Neural-network predictions for materials that may not exist (not simulated directly):

| compound | space group | method | Abbe number |
|---|---|---|---|
| RbBa$_3$AsO$_6$ | R-3c, No. 167 | ML-r2SCAN shifted to the HSE06 gap | 36.0 |